Estimates, from a fitted model

ML-estimated band gap [electron-volts]:
Ni₂La₂Se₂O₃: 0.92
InCd₂CsTe₄S₆: 1.86
CdHg₂ZnTe₄: 0.56
Ba₃Se₃ClO₈: 4.49
Te0.67Se0.33: 0.73
Yb₂Zn₀.₉Cd₀.₁S₄: 2.54
P₉H₈O: 2.49
W₂VHoCa₂O₁₂: 3.50
ZnTe₀.₉₂S₀.₀₈: 2.21
Re3S6.7Se0.3Cl7: 1.45
AgErO₂: 3.57
GeBi₃AsSe₇ (P3̄m1, no. 164): 0.55
Sr₂As₂Se₅: 1.53
TbSm₃S₆: 2.14
CsTl₀.₈₄I₀.₉Cl₂.₁: 2.30
Rb₂TeBr₄I₂: 1.67